Rough figures, taken from calculations and perturbed at random

[approximate hybrid DFT (HSE06)] Si (silicon), P_Si-P_Si pair: pairing energy for P_Si⁺ + P_Si⁺ → (P_Si-P_Si)²⁺ (positive means attraction) = -0.73 eV
[approximate hybrid DFT (HSE06)] monoclinic HfO2 [P21/c], Lu on Hf's site next to interstitial Cu: ε(+/0) − E_v = 2.61 eV
[approximate hybrid DFT (HSE06)] 4H-silicon carbide [P6₃mc], v_C-B_C pair: pairing energy for neutral defects (positive means attraction) = 1.94 eV
[approximate hybrid DFT (HSE06)] HfZrO4 [Pc], Si on Hf's site next to Ta on Hf's site, an ordered alloy: pairing energy for Si_Hf⁰ + Ta_Hf⁺ → (Si_Hf-Ta_Hf)⁺ (positive means attraction) = 0.59 eV
[approximate hybrid DFT (HSE06)] α-aluminium oxide [R3̄c], Y_Al-N_O pair: ε(+/0) − E_v = 1.87 eV
[approximate hybrid DFT (HSE06)] β-gallia, Li_Ga-Al_Ga pair: pairing energy for Al_Ga⁰ + Li_Ga⁺ → (Al_Ga-Li_Ga)⁺ (positive means attraction) = 0.09 eV
[approximate hybrid DFT (HSE06)] GaN (gallium(III) nitride), C_N-C_Ga pair: ε(+/0) − E_v = 1.01 eV
[approximate hybrid DFT (HSE06)] monoclinic ZrO2 [P21/c], Sr on Zr's site next to Ti on Zr's site: pairing energy for Sr_Zr²⁻ + Ti_Zr⁻ → (Sr_Zr-Ti_Zr)³⁻ (positive means attraction) = 0.3 eV